# A fitted model's guesses for materials that may not exist (not first-principles results)

[ML-r2SCAN+rVV10] trigonal Se(10-10) with an orthorhombic ZrPtGe(001) overlayer (remark: this method failed a lab check): work per unit area to separate the interface into two free surfaces = 2.21 J/m²
[ML-r2SCAN] BaTa2O6 (space group P63/mcm): ε∞ (r2SCAN) = 3.62